Task: estimate the ML-r2SCAN meta-GGA result for Y₅IrSn₃ in P6₃/mcm.
Answer: bulk modulus 72 GPa